# Learned estimates of DFT results

We ran ML-r2SCAN on Ca2La6MgIn3Ag28 (space group Cm) and found that its density is 8.3 g/cm³.
When LaPdPtAg (space group Pmmm) is calculated with ML-r2SCAN, the reflectance (650 nm) is 53 %.
When AgIn<sub>2</sub>Pt<sub>9</sub> (space group P4/mmm, #123) is calculated with ML-r2SCAN, the daylight through a 10 nm film is 17 %.
When Cu<sub>3</sub>Mn<sub>4</sub>O<sub>12</sub>Sr (space group Im-3, #204) is calculated with ML-r2SCAN+U, the universal anisotropy index is 0.04.
When a trigonal CaZn<sub>2</sub>As<sub>2</sub>(0001)/tetragonal CuInSe<sub>2</sub>(101) junction is calculated with ML-r2SCAN+rVV10 with HSE06 band edges, the conduction offset (film less substrate) is 1.2 eV.
We ran ML-r2SCAN shifted to the HSE06 gap on BaCl<sub>2</sub>O<sub>2</sub>Zn<sub>2</sub> (space group P4/mbm, #127) and found that its Abbe number is 41.
When HfSb(PO4)3 (space group R3c) is calculated with ML-r2SCAN, the hydrostatic bulk modulus is 101 GPa.
When Mn(SO4)Cl (space group C2/c) is calculated with ML-r2SCAN+U and HSE06, the ionic permittivity is 5.
We ran ML-r2SCAN on Fe<sub>2</sub>HfLa (space group Pmmn, #59) and found that its lowest plasmon is 13 eV.
We ran ML-r2SCAN+rVV10 shifted to the HSE06 gap on CdLi<sub>2</sub>Rb<sub>2</sub>Sb<sub>2</sub> (space group R-3m, #166) and found that its direct absorption at 589 nm is 3 per μm.
When GaMn<sub>2</sub>Zn<sub>6</sub> (space group Pmn2<sub>1</sub>, #31) is calculated with ML-r2SCAN, the cohesive energy with spin-orbit coupling is 2.1 eV/atom.
We ran ML-r2SCAN on BiO<sub>8</sub>P<sub>2</sub>Y (space group I-4m2, #119) and found that its electron density of states mass is 2.5 m_e.
We ran ML-r2SCAN on Cs<sub>3</sub>Hf<sub>15</sub>IrN<sub>16</sub> (space group I4/mmm, #139) and found that its interband ε2 (1 eV) is 21.
When N on S's site in InSiS3 (space group C2/m) (in the growth that favours it most) is calculated with ML-r2SCAN+rVV10 with HSE06 band edges (remark: further charges may be stable), the formation energy with Fermi level at valence band top (charge +2) is 2.0 eV.
We ran ML-r2SCAN+rVV10 on a-As<sub>0.05</sub>Se<sub>0.89</sub>S<sub>0.06</sub> (remark: a learned potential made the glass) and found that its mean bond length is 2.35 Å.
We ran ML-r2SCAN on the F<sub>5</sub>Na<sub>2</sub>Rh(010) surface (space group Cmcm, #63) and found that its filled surface states above valence top is 0.39 eV.